Estimates for ideal, clean interfaces

ML-r2SCAN+rVV10 gives a film of scandium trialuminide (111) on CaSnF6(11-20) (remark: this method failed a lab check: work of separation) a work of separation of 1.97 J m⁻².

ML-r2SCAN+rVV10 gives a film of ScRh3(111) on Mn2Au(110) a work of separation of 3.65 J m⁻².